According to ML-r²SCAN+rVV10, Br3 Cl1 Fe4 S2 in P21/c, #14 has an E_f of -0.7 eV/atom.
At the ML-r2SCAN meta-GGA level, In5 Mn6 P8 Rh4 Ru2 in Cc, #9 shows an E_f of -0.5 eV/atom.
According to ML-r2SCAN meta-GGA, C3 Hf2 N12 Zr4 in Cm, #8 has an E_f of -1.2 eV/atom.
At the ML-r2SCAN meta-GGA level, Co1 Ir1 Rh6 in P4/mmm, #123 shows an E_f of 0.0 eV/atom.
At the ML-r2SCAN meta-GGA level, Fe4 Hg3 Ni14 Y1 in P42mc, #105 shows an E_f of 0.0 eV/atom.
At the ML-r2SCAN meta-GGA level, Sn1 V8 in R-3, #148 shows an E_f of 0.0 eV/atom.
At the ML-r2SCAN meta-GGA level, Pd3 Ru16 Ti20 Zn1 in P4/mmm, #123 shows an E_f of -0.7 eV/atom.
At the ML-r2SCAN meta-GGA level, Ge3 In6 Ni5 Zr7 in P-6, #174 shows an E_f of -0.6 eV/atom.
At the ML-r²SCAN+rVV10 level, Br4 Ca1 Na2 in I4/mmm, #139 shows an E_f of -2.0 eV/atom.
According to ML-DFT (PBEsol), gadolinium niobate in Pccn, #56 has an E_f of -3.2 eV/atom.
At the ML-r2SCAN meta-GGA level, Tl2Ge2O7 in C2/m shows an E_f of -1.3 eV/atom.
According to ML-r2SCAN meta-GGA, Au1 Cs2 I1 in Fm-3m, #225 has an E_f of -1.0 eV/atom.
According to ML-r²SCAN+rVV10, Ag2 Be2 S5 Sn1 in P-1, #2 has an E_f of -0.6 eV/atom.
At the ML-r2SCAN meta-GGA level, Pr2CuSn4 in Pnma shows an E_f of -0.6 eV/atom.
According to ML-r²SCAN+rVV10, SrYMnSe4 in P-1 has an E_f of -1.7 eV/atom.
According to ML-r²SCAN+rVV10, C3 Ga1 In1 N6 in P-1, #2 has an E_f of -0.1 eV/atom.